{"formula": "Mg3TiO2(BO3)2", "sg": "P21/m", "xc": "ML-HSE06", "ε_∞": 3.20}
{"formula": "Sr4Sb2O9", "sg": "P321", "xc": "ML-HSE06", "ε_∞": 3.18}
{"formula": "CaAl4AgBiS9", "sg": "Pmn2_1", "xc": "ML-HSE06", "ε_∞": 5.06}
{"formula": "MgZn2Te3", "sg": "Cc", "xc": "ML-HSEsol", "ε_∞": 6.49}
{"formula": "NaSrSb", "sg": "P-62m", "xc": "ML-HSE06", "ε_∞": 7.95}
{"formula": "Gd8AgGa7O24", "sg": "P2_1/c", "xc": "ML-r2SCAN", "ε_∞": 5.51}
{"formula": "Hg3O2Br2", "sg": "P2_1/c", "xc": "ML-r2SCAN", "ε_∞": 6.00}
{"formula": "Mg5Cd5Se2S8", "sg": "R-3m", "xc": "ML-r2SCAN", "ion-clamped dielectric constant (r²SCAN)": 6.26}
{"formula": "BeAl2SiP4", "sg": "I-4", "xc": "ML-HSE06", "ε_∞": 7.85}
{"formula": "MgLa2Te4", "sg": "P2/m", "xc": "ML-r2SCAN and r2SCAN+rVV10", "ε_∞": 7.85}
{"formula": "MgZn4Si5As10", "sg": "I-4", "xc": "ML-r2SCANh", "ε_∞": 9.9}
{"formula": "Sr3HfMo2O9", "sg": "C2", "xc": "ML-r2SCAN+U and PBEsol+U", "ε_∞": 6.85}
{"formula": "SmNbO4", "sg": "C2/c", "xc": "ML-HSE06", "ε_∞": 4.24}
{"formula": "Hg(PF6)F", "sg": "Imma", "xc": "ML-HSE06", "ε_∞": 2.06}
{"formula": "K3(CO3)F", "sg": "R-3c", "xc": "ML-HSE06", "ε_∞": 2.13}
{"formula": "Na4MnO4", "sg": "C222_1", "xc": "ML-HSE06", "ε_∞": 2.98}